Rough figures, taken from calculations and perturbed at random.

Method: approximate HSE; property: highest saddle-point energy for solute jumps; structure: migration of the N_Se–v_Se pair in bulk 2H-tungsten(IV) selenide (1+ charge state); value: about 3.4 eV.
This section concerns a film of Ag (111) on Sr-terminated SrMoO3 (001), whose ideal work of separation (W_sep) in approximate r2SCAN+rVV10 is about 1.06 J/m2.
Modelling the (S_O–K_i) defect complex in low quartz (silicon(IV) oxide) (remark: the host may rearrange around S_O–K_i(0)) with approximate HSE, one finds that the pair binding energy (isolated defects minus complex) for neutral pair from neutral constituents is about 0.2 eV.
The approximate r2SCAN+rVV10 with HSE06 band edges value of the valence-band offset (PbI2 minus SnSb2Te4) for 1L-SnSb2Te4/1L-PbI2 (remark: this method failed a lab check: barrier for holes) is -1.47 eV.
In this work, the electron SBH shift for silicon contacted by amorphous Ni0.50Si0.50 (sample 4) with S in place of Si at site 2 of plane 3 (4 neighboring Si atoms) at the approximate HSE06 + spin-orbit coupling level is about -1.0 eV.
The approximate HSE06 + spin-orbit coupling functional places the segregation energy relative to the bulk for Ga for Si in the film (site 5, with 5 Ti and 3 Si as neighbours) at a contact of amorphous Ti0.50Si0.50 on Si, sample 1 at about -1.0 eV.
Q: What is the approximate r2SCAN (VASP, relaxed, spin orbit: False) electron SBH shift for the In dopant occupying Si site 1 in layer 3 of an amorphous Ti0.50(Si,Ge)0.50 contact to Si0.5Ge0.5 (2 Ge and 2 Si nearest neighbors, sample 9)? A: about 0.57 eV.
Estimated pair binding energy (isolated defects minus complex) for neutral pair from neutral constituents for the (C_Si–S_C) defect complex in 4H-carborundum (remark: C_Si–S_C can rearrange into a lower defect) (approximate HSE): 1.60 eV.
Approximate HSE06 + spin-orbit coupling | the Ge/Si0.5625Ge0.375Sn0.0625 heterojunction on a (001) Ge substrate | conduction-band offset (Si0.5625Ge0.375Sn0.0625 minus Ge) | about -0.38 eV
Approximate HSE06 + spin-orbit coupling predicts the valence-band offset (Si0.4375Ge0.5625 minus Si) for the Si0.4375Ge0.5625/Si heterojunction on a (110) Si substrate to be 0.57 eV.
Approximate r²SCAN energy difference ΔE for Si-site substitution in the first Si atomic layer, measured from the main interface site for B_Ge or B_Si at the Si0.5Ge0.5/Si(111) interface (2D concentration of 1.95×10¹⁴ atoms per cm²) (remark: the alloy is an ordered stand-in): 0.15 eV.
Turning to migration of the F interstitial in rutile titanium(IV) oxide (1- charge state) (remark: In r2SCAN a form with the displaced host atom further from the guest, or the host further rearranged, lies up to 0.2 eV below the lowest compact form), the approximate HSE E_mig along [0 0 1] amounts to about 0.54 eV.
Going by approximate HSE, the migration barrier in all three dimensions for migration of the N interstitial in gallium(III) antimonide (GaSb) (neutral charge state, unpaired electrons: 1) (remark: The search reached its limit of time before it had tried every likely hop, so a lower path is likelier than usual; The final single points moved r2SCAN's barrier by +0.23 eV, so it depends on the k-points, or on which electronic state a run finds) should be 0.5 eV.
